Calculated results with some random noise added

approximate HSE06 run on 4H-SiC (P63mc), P replacing a C atom paired with S replacing a C atom finished: charge-conserving binding energy for P_C(+1) + S_C(0) → P_C–S_C(+1) = -0.02 eV
approximate HSE06 run on zinc-blende GaAs, complex of a Si atom occupying a Ga site and a V_Ga vacancy (remark: v_Ga can rearrange into a lower defect) finished: binding energy (positive if they attract) (Si_Ga(+1) + v_Ga(-1) → Si_Ga–v_Ga(0)) = 0.67 eV
approximate HSE06 run on wurtzite AlN, Hf on Al's site next to O on N's site finished: binding energy (positive if they attract) (Hf_Al(0) + O_N(+1) → Hf_Al–O_N(+1)) = 0.32 eV
approximate HSE06 run on α-Al2O3, C replacing an Al atom paired with Si in place of one Al atom finished: binding energy (positive if they attract) (C_Al(+1) + Si_Al(+1) → C_Al–Si_Al(+2)) = 0.07 eV
approximate HSE06 run on monoclinic HfO2, extra H atom between lattice sites and the N interstitial side by side (remark: H_i–N_i can rearrange into a lower defect; N_i can rearrange into a lower defect) finished: binding energy of the pair in charge state 0 = 0.91 eV
approximate HSE06 run on silicon, complex of Bi on the Si site and the Si vacancy finished: binding energy associated with Bi_Si(+1) + v_Si(-1) → Bi_Si–v_Si(0) = 2.12 eV
approximate HSE06 run on monoclinic ZrO2, N_O-F_i pair (remark: N_O–F_i(+4) can rearrange into a lower defect; the host may rearrange around N_O–F_i(+4); N_O–F_i can rearrange into a lower defect; the host may rearrange around F_i(0); F_i can rearrange into a lower defect) finished: reaction energy gain for N_O(+4) + F_i(0) → N_O–F_i(+4) = 1.41 eV
approximate HSE06 run on β-Ga2O3, oxygen interstitial beside titanium substituting for gallium finished: binding energy (positive if they attract) (Ti_Ga(+1) + O_i(+1) → Ti_Ga–O_i(+2)) = -0.48 eV
approximate HSE06 run on wurtzite GaN, Fe_Ga-Sn_Ga pair finished: binding energy (positive if they attract) (Fe_Ga(-1) + Sn_Ga(+1) → Fe_Ga–Sn_Ga(0)) = 0.57 eV
approximate HSE06 run on C (Fd-3m), substitutional Al on the C sublattice paired with O in place of one C atom finished: pair binding energy for a Fermi level at the valence band's top = 4.24 eV
approximate HSE06 run on HfZrO4 (Pc), first-neighbour pair formed by one F atom in place of a host O atom and Ta occupying one Hf site, an ordered alloy finished: binding energy when E_F lies at mid-gap = -0.22 eV
approximate HSE06 run on rhombohedral LaAlO3, interstitial H with Ca occupying one La site as its nearest neighbour finished: pair binding energy for a Fermi level at mid-gap = 0.5 eV